crystal	theory	remark	predicted optical gap E_opt from Tauc extrapolation [eV]
Ti0.55Si0.28La0.17O1.915 glass	ML-r2SCAN with HSE06's shift	a learned potential made the glass; this method failed a lab check	4.32
Al17S47Te36 glass	ML-r2SCAN with HSE06's shift	a learned potential made the glass; this method failed a lab check	0.77
amorphous Ta67In33 oxide	ML-r2SCAN with HSE06's shift	a learned potential made the glass; this method failed a lab check	4.51
La0.77Sc0.23O1.5 glass	ML-r2SCAN with HSE06's shift	a learned potential made the glass; this method failed a lab check	5.01
Si0.79Bi0.21O1.895 glass	ML-r2SCAN with HSE06's shift	a learned potential made the glass; this method failed a lab check	4.86
Ti0.77Sr0.23O1.77 glass	ML-r2SCAN with HSE06's shift	a learned potential made the glass; this method failed a lab check	4.23
In7S10Ta5Te78 glass	ML-r2SCAN with HSE06's shift	a learned potential made the glass; this method failed a lab check	0.62
As39Ge17Se22Te22 glass	ML-r2SCAN with HSE06's shift	a learned potential made the glass; this method failed a lab check	0.91
Si0.79Sr0.21OxNy glass (N/(N+O) = 0.25)	ML-r2SCAN with HSE06's shift	a learned potential made the glass; this method failed a lab check	5.45
amorphous Zn35Sr29Ge27W9 oxide	ML-r2SCAN with HSE06's shift	a learned potential made the glass; this method failed a lab check	4.07
Hf0.73Zn0.27O1.73 glass	ML-r2SCAN with HSE06's shift	a learned potential made the glass; this method failed a lab check	5.10
amorphous Si66Al29B5 oxide	ML-r2SCAN with HSE06's shift	a learned potential made the glass; this method failed a lab check	6.75